Rough figures, taken from calculations and perturbed at random

crystal	space group	case	functional	remark	result
w-AlN	-	Ge on Al's site next to Sc on Al's site	approximate HSE06	-	pair binding energy (Ge_Al(+1) + Sc_Al(0) → Ge_Al–Sc_Al(+1)) 0.3 eV
3C-SiC	-	nitrogen in place of one carbon atom beside boron on the silicon site	approximate HSE06	-	binding energy in the neutral charge state 2.52 eV
zinc-blende ZnTe	-	nitrogen atom occupying a tellurium site beside a Cl_Te substitution	approximate HSE06	the host may rearrange around Cl_Te–N_Te(-2); the host may rearrange around Cl_Te(-1)	binding energy (attraction positive) for Cl_Te(-1) + N_Te(-1) → Cl_Te–N_Te(-2) 0.2 eV
cubic BAs	F-43m	Be_B-Be_B complex	approximate HSE06	-	reaction energy gain for Be_B(-1) + Be_B(-1) + h⁺ → Be_B–Be_B(-1) 0.27 eV
α-Al2O3	-	O vacancy and the O vacancy side by side	approximate HSE06	-	charge-conserving binding energy for v_O(+2) + v_O(+2) → v_O–v_O(+4) -0.92 eV
α-quartz SiO2	-	F_O-Zr_Si pair	approximate HSE06	the host may rearrange around F_O(0)	binding energy (positive if they attract) (between neutral defects) 0.59 eV
wurtzite ZnO	-	Al atom occupying a Zn site paired with Na substituting for Zn	approximate HSE06	a level of Na_Zn may be missing	association energy for Al_Zn(+1) + Na_Zn(-1) → Al_Zn–Na_Zn(0) 0.62 eV
C	Fd-3m	nearest-neighbour pair of one P atom in place of a host C atom and P substituting for C	approximate HSE06	P_C–P_C(-1) has rearranged away from the named sites; the host may rearrange around P_C–P_C(-1)	complex binding energy for total charge -1 2.42 eV